Estimates from a network trained on simulations for materials that may not exist (not first-principles results):

InSb(VO₄)₂ (P-3, trigonal) was studied in ML-r2SCAN shifted to the HSE06 gap, where its estimated absorption edge offset above Eg equals 0.148 eV.

DyOCl (P2₁/c, monoclinic) was studied in ML-r2SCAN shifted to the HSE06 gap (remark: 4f levels left out), where its estimated absorption edge offset above Eg equals 0.280 eV.

Within ML-r2SCAN+rVV10 shifted to the HSE06 gap, LiAgF4 (I4/mcm) is found to have an estimated absorption edge offset above Eg of 0.312 eV.

Na₅Ni₃Co₂O₁₀ (P-1, triclinic) was studied in ML-r2SCAN+U shifted to the HSE06 gap, where its estimated absorption edge offset above Eg equals 0.126 eV.

HfMo₂O₈ (C2/m, monoclinic) was studied in ML-r2SCAN+rVV10 shifted to the HSE06 gap, where its estimated absorption edge offset above Eg equals 0.248 eV.

Zr₂SnO₅ (P2₁/m, monoclinic) was studied in ML-r2SCAN+rVV10 shifted to the HSE06 gap, where its estimated absorption edge offset above Eg equals 0.524 eV.

Within ML-r2SCAN shifted to the HSE06 gap + SOC, CsAuBr2F (I4/mmm) is found to have an estimated absorption edge offset above Eg of 0.008 eV.

C₁₆H₁₁N₄O₃Hf (P-1, triclinic) was studied in ML-r2SCAN+rVV10 shifted to the HSE06 gap, where its estimated absorption edge offset above Eg equals 0.044 eV.

Within ML-r2SCAN shifted to the HSE06 gap, KHf2F10 (C2/c) is found to have an estimated absorption edge offset above Eg of 0.048 eV.

Ba₆Ge₃Sb₄As₂ (C2, monoclinic) was studied in ML-r2SCAN+rVV10 shifted to the HSE06 gap, where its estimated absorption edge offset above Eg equals 0.238 eV.

Ca7MgTi8O24 (P1) was studied in ML-r2SCAN shifted to the HSE06 gap, where its estimated absorption edge offset above Eg equals 0.187 eV.

Within ML-r2SCAN shifted to the HSE06 gap, K₂NiWO₂(PaO₄)₂ (P4₁2₁2, tetragonal) is found to have an estimated absorption edge offset above Eg of 0.184 eV.

Cs₂Sr₃GaBr₉O (P-1, triclinic) was studied in ML-r2SCAN+rVV10 shifted to the HSE06 gap, where its estimated absorption edge offset above Eg equals 0.116 eV.

Cs2RbYbCF10 (Fm-3m) was studied in ML-r2SCAN shifted to the HSE06 gap, where its estimated absorption edge offset above Eg equals 1.517 eV.

Within ML-r2SCAN shifted to the HSE06 gap, Na₂LaPuO₆ (Fm-3m, cubic) is found to have an estimated absorption edge offset above Eg of 0.170 eV.

KRb(HF₂)₂ (I422, tetragonal) was studied in ML-r2SCAN shifted to the HSE06 gap, where its estimated absorption edge offset above Eg equals 0.191 eV.

Within ML-r2SCAN+rVV10 shifted to the HSE06 gap, La₇HoO₂₀ (P2₁2₁2₁, orthorhombic) (remark: 4f levels left out) is found to have an estimated absorption edge offset above Eg of 0.187 eV.

Y₁₁W₁₂SiO₄₈ (P1, triclinic) was studied in ML-r2SCAN+U shifted to the HSE06 gap, where its estimated absorption edge offset above Eg equals 0.230 eV.

Within ML-r2SCAN shifted to the HSE06 gap, MgCd2(PO4)2 (P-1) is found to have an estimated absorption edge offset above Eg of 1.009 eV.

Ba2TcN4 (P21/m) was studied in ML-r2SCAN shifted to the HSE06 gap, where its estimated absorption edge offset above Eg equals 0.112 eV.

Within ML-r2SCAN+U+rVV10 shifted to the HSE06 gap, Li₃Ni₂F₇ (Cmc2₁, orthorhombic) is found to have an estimated absorption edge offset above Eg of 0.118 eV.

Within ML-r2SCAN+U shifted to the HSE06 gap, MnBO₃ (P2₁/m, monoclinic) is found to have an estimated absorption edge offset above Eg of 0.181 eV.

Fr₅Nb₄GaC₈N₁₄ (R3, rhombohedral) was studied in ML-r2SCAN shifted to the HSE06 gap, where its estimated absorption edge offset above Eg equals 0.066 eV.

Within ML-r2SCAN shifted to the HSE06 gap, AlCr2GaTe6 (P2) is found to have an estimated absorption edge offset above Eg of 0.356 eV.

Within ML-r2SCAN shifted to the HSE06 gap, Y4Ti3O12 (C2/m) is found to have an estimated absorption edge offset above Eg of 0.200 eV.

Within ML-r2SCAN shifted to the HSE06 gap, K₆Li₅Lu₂Ag₃Te₁₀ (Ibam, orthorhombic) is found to have an estimated absorption edge offset above Eg of 0.404 eV.

SrScRhS₄ (P-3c1, trigonal) was studied in ML-r2SCAN shifted to the HSE06 gap, where its estimated absorption edge offset above Eg equals 0.331 eV.

In₄SnGe₃Br₁₂ (R-3, rhombohedral) was studied in ML-r2SCAN+rVV10 shifted to the HSE06 gap, where its estimated absorption edge offset above Eg equals 0.119 eV.

Within ML-r2SCAN shifted to the HSE06 gap + SOC, C₄Li₂₀I₈N₂O₄Te₂ (P2₁/c, monoclinic) is found to have an estimated absorption edge offset above Eg of 0.159 eV.

MnAl2Sb4TeSe9 (P212121) was studied in ML-r2SCAN+rVV10 shifted to the HSE06 gap, where its estimated absorption edge offset above Eg equals 0.151 eV.

Within ML-r2SCAN+U shifted to the HSE06 gap, RuPoO4 (Imma) is found to have an estimated absorption edge offset above Eg of 0.189 eV.

Within ML-r2SCAN+rVV10 shifted to the HSE06 gap, SnSe (P-1) is found to have an estimated absorption edge offset above Eg of 0.387 eV.